ML-r2SCAN predicts that the (001) face of AlZnLiTe3 [C222] has a surface energy per unit area of 0.38 J/m².

ML-r2SCAN+U gives the (110) surface of CrSiSbO6 [P42nm] an ionization energy of 6.88 eV.

ML-r2SCAN+rVV10 predicts that amorphous Sb84Zr16 oxynitride with 76% N (remark: a learned potential made the glass) has a Young's modulus of 65 GPa.

ML-r2SCAN gives Nb3Cl7 [Cmce] a ΔHf of -1.58 eV atom⁻¹.

ML-r2SCAN gives largely disordered Tc3Zr on top of a-HfO2 (remark: a learned potential made the glass) an unrelaxed work of adhesion of 3.47 J/m².

ML-r2SCAN predicts that the (0001) surface of Mg4CN [R-3m] has a surface energy per unit area of 0.76 J/m².

ML-HSE06 with spin-orbit coupling where it matters, over all directions gives MnLi17N6 [Immm] an electron effective mass m* of 0.63 m_0.

ML-HSEsol gives CrSc3S6 [P6_3/m] (remark: without LO-TO splitting) a highest-frequency Γ mode without LO–TO splitting of 394 cm^-1.

ML-HSE06 gives the (110) surface of K2HfWO6 [Fm-3m] (from the bulk band edges) an ionization energy of 7.59 eV.

ML-r2SCAN gives Pt3Cu on top of a-Al2O3, with 2 interfacial O atoms per nm² (remark: a learned potential made the glass) an unrelaxed work of adhesion of 1.63 J/m².

ML-r2SCAN with HSE06 band edges gives ScRe2 on indium arsenide (110) (remark: this method failed a lab check) a Schottky barrier Φn of -0.56 eV.

ML-r2SCAN+rVV10 with HSE06 band edges gives Fm-3m NbN(100) on I4/mcm CsN3(112) (remark: this method failed a lab check) a Schottky barrier Φn of 1.12 eV.

ML-r2SCAN gives CoNiIr2 [P-31m] a bare plasma frequency ωpl of 6.26 eV.

ML-HSE06 gives LiAgCl2 [R-3m] a high-frequency dielectric constant of 3.42.

ML-r2SCAN+rVV10 with HSE06 band edges predicts that orthorhombic magnesium orthosilicate (010) deposited on perovskite potassium magnesium hydride (100) has a ΔEv (Mg2SiO4 relative to KMgH3) of -2.37 eV.

ML-r2SCAN+rVV10 gives bilayer ZnAsSe3 (remark: this method failed a lab check) a work of separation of 0.275 J/m².

ML-r2SCAN+D3 gives amorphous Ga8Si6Te86 (remark: a learned potential made the glass) an energy of formation of 0.03 eV atom⁻¹.

ML-r2SCAN gives EuGa(PO4)2 [C2/m] a bare plasma frequency ωpl of 0.68 eV.

ML-r2SCAN with HSE06 band edges predicts that RhBi2 on Ga2AsP(110) (remark: this method failed a lab check) has a Schottky barrier Φn of 1.15 eV.

ML-r2SCAN predicts that Ru2Ir3TaO [Ibam] has a modulus of rigidity of 171 GPa.

ML-r2SCAN predicts that glassy Ga0.77Al0.12Ti0.11O0.894N0.44 (remark: a learned potential made the glass) has an estimated Eg (with band tails) of 2.42 eV.

ML-r2SCAN with HSE06 band edges gives H in an interstitial position (H_i) in TiSrSiO5 [C2/c] (remark: further charges may be stable) an E(+/0) - E_VBM of 3.87 eV.

ML-r2SCAN+rVV10 with HSE06 band edges gives monolayer antimonene on Mg(0001) (remark: this method failed a lab check) a Schottky barrier Φn of 0.67 eV.

ML-r2SCAN predicts that the Ta_W–W_Ta double antisite in W2VTa5 [I4/mmm] (charge: 0) has a ΔE for site exchange of a nearby atom pair of -0.12 eV.